| Formula | Space group | Case | Method | Result |
|---|---|---|---|---|
| MgZn14Ga8Fe7Ir2 | Immm, orthorhombic | - | ML-r2SCAN meta-GGA | maximum plasma energy ħω_p 3.21 eV |
| W4MnSi3 | I4/mcm | - | ML-r2SCAN meta-GGA | reflectivity (650 nm) 56.7 % |
| Tl5NbO4F2 | Amm2 | - | ML-r2SCAN meta-GGA | energy separation to the next conduction band 0.44 eV |
| Co12Ir10PtB6 | Fm-3m | - | ML-r2SCAN meta-GGA | largest atomic magnetic moment 2.02 μB |
| NiZr4(VO4)6 | R-3, rhombohedral | - | ML-r²SCAN+U shifted to the HSE06 gap | index of refraction at 589 nm 2.10 |
| NbGaAl2 | I4/mmm, tetragonal | - | ML-r²SCAN+rVV10 | first (lowest) plasmon energy 17.7 eV |
| distrontium stannate (Sr2SnO4) | Imma, orthorhombic | - | ML-r2SCAN meta-GGA | integrated intensity of the strongest infrared absorption band 939 km/mol |
| C12H16MgK2N12O16 | C2/m, monoclinic | - | ML-r²SCAN+rVV10 shifted to the HSE06 gap | estimated absorption onset energy minus bandgap 0.117 eV |
| AgZnGa3 | Cmcm | - | ML-r2SCAN meta-GGA | 11 component of the elastic stiffness tensor in Voigt notation 104 GPa |
| In2AlF5 | P-1 | - | ML-r²SCAN+U+rVV10 | cv at 298 K 0.480 kJ/(kg K) |
| NbSiGe3As3O16 | P21/c | at 300 K | ML-r²SCAN+U | ω at 90% κph accumulation 208 cm^-1 |
| Hf5Au4N | R-3m, rhombohedral | - | ML-r²SCAN+rVV10 | DOS at the Fermi level 0.65 per eV per atom |